Rough figures, taken from calculations and perturbed at random.

With the approximate r2SCAN functional, the lowest site segregation energy ΔE_seg for copper containing dissolved hafnium at 600 kelvin works out to -1.23 eV.
According to approximate r2SCAN, the lowest site segregation energy ΔE_seg for Zn in Ag at 550 K equals about -0.43 eV.
The predicted lowest site segregation energy ΔE_seg for titanium containing dissolved niobium at 600 kelvin, using approximate r2SCAN, is -0.22 eV.
System: titanium containing dissolved cadmium at 900 kelvin; functional: approximate r2SCAN; lowest site segregation energy ΔE_seg: about -0.31 eV.
Note on Hg in hcp Co at 500 K: lowest site segregation energy ΔE_seg with approximate r2SCAN is -0.5 eV.
For molybdenum containing dissolved lithium at 600 kelvin, the approximate r2SCAN lowest site segregation energy ΔE_seg is about -1.06 eV.
Approximate r2SCAN lowest site segregation energy ΔE_seg for titanium containing dissolved hafnium at 700 kelvin: -0.6 eV.
